At the ML-DFT-r2SCAN level, the (11-20) Ti3Mo2SiC4 surface (space group P63/mmc) shows a work function of 3.89 eV.
According to ML-DFT-r2SCAN, La5Pd4 (space group C2/m) has a predicted band gap of 0.00 eV.
According to ML-DFT-r2SCAN, the calcium indium palladium oxide CaIn2PdO6 (space group R3) (remark: without LO-TO splitting) has a highest zone-center phonon of 617 cm⁻¹.
According to ML-DFT-r2SCAN, BaY3GeO3 (space group Cmcm) has a mean linear thermal expansion at 300 K of 11.0 ppm/K.
At the ML-r2SCAN and r2SCAN+rVV10 level, the sodium uranium vanadium oxide NaUVO6 (space group P21/c) shows an electronic permittivity of 3.72.
At the ML-DFT-r2SCAN level, Li2Ti10Sb5H14Pt5 (space group I4mm) shows a formation energy of -0.60 eV per atom.
At the ML-DFT-r2SCAN level, a neutral vacancy on the oxygen sublattice in lithium indium titanium oxide LiInTi2O6 (space group R3) (at the O-rich extreme) shows a formation energy of 4.71 eV.
According to ML-DFT-r2SCAN, crystalline Hf3TiN4 on a-ZrO2, with 7 interfacial O atoms per nm² (remark: a learned potential made the glass; this method failed a lab check) has an effective work function of 4.27 eV.
According to ML-HSE06+SOC, the InxGa1−xP (x = 0.75)/Al0.5Ga0.5As0.875P0.125 heterojunction grown on In0.5625Al0.4375P(001) (remark: this method failed a lab check) has an electron barrier from the first layer into the second of 0.37 eV.
According to ML-r2SCAN+rVV10 with HSE06 band edges, the BaTiF6 (10-10)/BaSnO3 (110) heterointerface, fit 2 has a valence offset (film less substrate) of -3.49 eV.
At the ML-r2SCAN+rVV10 level, ordered Sc0.5Al0.5N (space group P21) shows an electron effective mass of 1.57 electron masses.
At the ML-DFT-r2SCAN level, the yttrium neodymium aluminum oxide Y3Nd2Al3O12 (space group Ia-3d) (T/K = 300) shows an isotopically pure lattice thermal conductivity of 4.0 W/(m K).
At the ML-DFT-r2SCAN level, Sc3Mg on a-ZrO2 (remark: a learned potential made the glass) shows a unrelaxed work of separation of 4.38 J/m².
At the ML-DFT-r2SCAN level, NbRuSn (space group P-62m) shows a predicted band gap of 0.00 eV.
According to ML-DD-RSH-CAM, a manganese-on-yttrium substitution in yttrium copper selenide YCuSe2 (space group C2/m) (remark: further charges may be stable) has a transition level above valence band (+1/0) of 0.01 eV.
According to ML-r2SCAN with HSE06 band edges, Co2Si on top of AlGaN2 (0001) (remark: this method failed a lab check) has an electron barrier of 1.80 eV.